# Surrogate-model predictions for materials that may not exist (not calculations)

Co(10-10)/1L-PtS2 junction by ML-r2SCAN+rVV10 → unrelaxed work of separation W_sep 2.06 J/m²
monolayer h-BN on NiSi2(111) by ML-r2SCAN+rVV10 → unrelaxed work of separation W_sep 0.28 J/m²
Al(110)/1L-MoSSe (Se side down) junction by ML-r2SCAN+rVV10 → unrelaxed work of separation W_sep 0.60 J/m²
Pt3Sn(111)/1L-GaTe junction by ML-r2SCAN+rVV10 → unrelaxed work of separation W_sep 0.92 J/m²